Task: estimate the ML-HSE06+D3 result for BeMg3Te4 (P-43m).
Answer: predicted band gap with spin-orbit coupling 2.8 eV

Q: What does ML-HSE06 give for BiInO3 (Pm-3m)?
A: The predicted band gap with spin-orbit coupling is 2.7 eV.

Task: estimate the ML-HSE06 result for SnHf24Ge7O64 (P-42m).
Answer: predicted band gap with spin-orbit coupling 5.8 eV

Task: estimate the ML-r2SCAN result for Sn3CrNb9Ti3 (Pmmm).
Answer: predicted band gap with spin-orbit coupling 0.0 eV

Q: What does ML-HSE06 give for PtSrF4 (I4/mcm)?
A: The predicted band gap with spin-orbit coupling is 3.6 eV.

Task: estimate the ML-HSE06 result for Ta2Ba2O7 (C2/m).
Answer: predicted band gap with spin-orbit coupling 5.8 eV

Q: What does ML-r2SCAN+rVV10 give for UTe4Br5 (P-1)?
A: The predicted band gap with spin-orbit coupling is 0.8 eV.

Task: estimate the ML-r2SCAN+rVV10 result for C6H16N2O6P2Pb (C2/c).
Answer: predicted band gap with spin-orbit coupling 4.0 eV

Q: What does ML-HSE06 give for Rb3NaCe2Se6 (C2/m)?
A: The predicted band gap with spin-orbit coupling is 1.9 eV.

Q: What does ML-r2SCAN give for Ba2Zn3RhSi4 (P-4m2)?
A: The predicted band gap with spin-orbit coupling is 0.0 eV.

Task: estimate the ML-r2SCAN result for Al2Pt2Mg (P4/nmm).
Answer: predicted band gap with spin-orbit coupling 0.0 eV

Q: What does ML-r2SCAN give for Sn14WFe (Cmmm)?
A: The predicted band gap with spin-orbit coupling is 0.0 eV.